Machine-learning estimates, not calculations

surrogate HSE06 run on wurtzite AlN (P63mc), Fe on Al's site next to Ga on Al's site finished: neutral binding energy = -0.02 eV
ML-estimated HSE06 run on rutile SnO2, tantalum in place of one tin atom beside substitutional bromine on the oxygen sublattice finished: energy released by the reaction Br_O(+1) + Ta_Sn(+1) → Br_O–Ta_Sn(+2) = -0.43 eV
surrogate HSE06 run on hafnon, HfSiO4, Si replacing a Hf atom beside Fe on the Si site (remark: shallow levels aren't counted) finished: thermodynamic -2/-3 level above the valence band = 5.79 eV
ML-HSE06 run on quartz-type GeO2, As_O-Zn_Ge complex finished: E_B (neutral) = 3.87 eV
ML-estimated HSE06 run on θ-Al2O3, As_Al-Mg_Al complex finished: binding energy of the neutral pair = 3.29 eV
ML-estimated HSE06 run on rutile TiO2, sodium at a titanium site paired with the titanium vacancy finished: pair binding energy at total charge -7 = -0.6 eV
ML-predicted HSE06 run on monoclinic HfO2, complex of substitutional Na on the Hf sublattice and a V_O vacancy finished: energy gain upon Na_Hf(-1) + v_O(+2) → Na_Hf–v_O(+1) = 1.58 eV
ML-estimated HSE06 run on bixbyite Sc2O3, Hf_Sc-V_Sc pair with charge -2 finished: kinetic barrier to long-range diffusion = 3.19 eV
surrogate r2SCAN run on bixbyite Y2O3, vacancy-assisted As on O sites (with V_O) in charge state +1 finished: activation energy for migration = 2.26 eV
estimated HSE06 run on zinc-blende GaAs, complex of a Mg_Ga substitution and Mn in place of one Ga atom finished: binding energy (positive if they attract) (Mg_Ga(-1) + Mn_Ga(0) → Mg_Ga–Mn_Ga(-1)) = 0.08 eV
estimated r2SCAN run on SiC (P63mc), vacancy-mediated titanium diffusion, 4H, on C's site, paired with a vacancy of C, charge +2 finished: activation energy for migration = 5.64 eV
ML-estimated HSE06 run on hexagonal GaN, first-neighbour pair formed by In on the Ga sublattice and a single Sn atom replacing Ga finished: binding energy evaluated at mid-gap = -0.02 eV
estimated HSE06 run on baddeleyite (ZrO2), Cl_O substitution next to Lu replacing a Zr atom (remark: shallow levels aren't counted) finished: transition level above valence band (+4/+2) = 0.33 eV
ML-estimated HSE06 run on 2H-WSe2, nearest-neighbor pair of molybdenum replacing a tungsten atom and aluminum substituting for tungsten (remark: shallow levels aren't counted) finished: transition level above valence band (-1/-2) = 0.59 eV
estimated HSE06 run on cubic BN, C_N-K_i complex finished: binding energy with the Fermi level at mid-gap = 1.04 eV
ML-estimated HSE06 run on Hf0.5Zr0.5O2 in hafnia's polar orthorhombic form, with Hf and Zr in alternate (001) planes, Ta on Hf's site next to Ti on Zr's site finished: charge-neutral pair binding energy = 1.18 eV